Properties predicted by machine learning for real and hypothetical materials (not first-principles results)

When the In0.3125Al0.1875Ga0.5As0.625P0.375–InSb0.125As0.875 heterointerface, pseudomorphic on GaSb(110) is calculated with ML-HSE06 with spin–orbit coupling (remark: this method failed a lab check), the hole barrier from the first layer into the second is -0.11 eV.
When AlAs/In0.3125Al0.5625Ga0.125Sb on In0.55Ga0.45As(001) is calculated with ML-HSE06 with spin–orbit coupling (remark: this method failed a lab check), the hole barrier from the first layer into the second is -1.15 eV.
When the Ga0.375In0.625As–In0.5Al0.25Ga0.25As heterointerface, pseudomorphic on Zn0.125Cd0.875Se(001) is calculated with ML-HSE06 with spin–orbit coupling (remark: this method failed a lab check), the hole barrier from the first layer into the second is 0.11 eV.
We ran ML-HSE06 with spin–orbit coupling on the Ge0.1875Si0.8125–AlSb0.125As0.875 heterointerface, pseudomorphic on InP(001) (remark: this method failed a lab check) and found that its hole barrier from the first layer into the second is 0.43 eV.
We ran ML-HSE06 with spin–orbit coupling on the AlP–Ga0.5Al0.5As heterointerface, pseudomorphic on In0.25Ga0.75As(001) (remark: this method failed a lab check) and found that its hole barrier from the first layer into the second is -0.57 eV.
When the AlSb0.3125As0.6875–In0.6875Al0.25Ga0.0625As0.9375P0.0625 heterointerface, pseudomorphic on In0.25Ga0.75As(001) is calculated with ML-HSE06 with spin–orbit coupling (remark: this method failed a lab check), the hole barrier from the first layer into the second is -0.03 eV.
We ran ML-HSE06 with spin–orbit coupling on the In0.125Al0.875As0.3125P0.6875–In0.625Ga0.375As0.5P0.5 heterointerface, pseudomorphic on GaAs(001) (remark: this method failed a lab check) and found that its hole barrier from the first layer into the second is -0.65 eV.
When the Al0.8125In0.1875N–Ga0.375Al0.625N heterointerface, pseudomorphic on AlN(0001) is calculated with ML-HSE06 with spin–orbit coupling (remark: this method failed a lab check), the hole barrier from the first layer into the second is 0.25 eV.